Estimated by a model fitted to DFT

Formula & Functional & Work of separation [J/m²] \\
\hline
tetragonal CuInSe$_2$(101) deposited on cubic ErNiSb(110) & estimated r²SCAN+rVV10 & 1.42 \\